Learned estimates of DFT results for materials that may not exist

[ML-DFT (r2SCAN)] FeS2 (Pa-3): hole effective mass = 5 m_0
[ML-r2SCAN+U] monoclinic Ac6Zn4O13 (#8): hole effective mass = 1.4 m_0
[ML-HSE06 with spin-orbit coupling where it matters, averaged at 300 K, over all directions] tetragonal LiNaO (#139): average hole effective mass (HSE06) = 3.1 m_0
[ML-r2SCAN+U] CaMnO(SeO3) (C2): hole effective mass = 9 m_0
[ML-DFT (r2SCAN)] SrAl2P2 (P63/mmc): hole effective mass = 0.27 m_0
[ML-HSE06 with spin-orbit coupling where it matters, averaged at 300 K, over all directions] triclinic Cs2K2ScIn3S8 (#1), carriers: holes: average hole effective mass (HSE06) = 3 m_0
[ML-r2SCAN+rVV10] Fr3OF (P21/m): hole effective mass = 4 m_0
[ML-r2SCAN+U] trigonal Ni4Nb2O9 (#165): hole effective mass = 6 m_0
[ML-r2SCAN+rVV10] triclinic C11H12N4S2 (#2): hole effective mass = 7 m_0
[ML-DFT (r2SCAN)] orthorhombic Nd2Cr2Ge2S5O5 (#63): hole effective mass = 2.2 m_0
[ML-r2SCAN+U] La2NiTiO6 (R-3): hole effective mass = 2.6 m_0
[ML-r2SCAN+rVV10] monoclinic C17H16INO2 (#15): hole effective mass = 8 m_0